Surrogate-model predictions

Crystal & Functional & Remark & Ideal work of separation (W_sep) [J m⁻²] \\
\hline
Tm2O2S (0001)/SrGeO3 (10-1) & ML-estimated r²SCAN+rVV10 & - & 0.79 \\
Na2HgO2 (110)/Si2CN4 (100) & ML-estimated r²SCAN+rVV10 & - & 1.67 \\
TaGe2 (10-10)/RuSi (100) & ML-estimated r²SCAN+rVV10 & this method failed a lab check: work of separation & 3.36 \\
Mo2C (101)/TiB2 (10-12) & ML-estimated r²SCAN+rVV10 & - & 4.72 \\
AlSb (110)/AgTcO4 (101) & ML-estimated r²SCAN+rVV10 & - & 1.05 \\
NdCd (100)/LaSeF (10-10) & ML-estimated r²SCAN+rVV10 & this method failed a lab check: work of separation & 1.29 \\
bcc W (100)/cubic LaAlO3 (110) & ML-estimated r²SCAN+rVV10 & this method failed a lab check: work of separation & 2.4 \\
NiS (11-20)/CoGe2 (110) & ML-estimated r²SCAN+rVV10 & - & 2.14 \\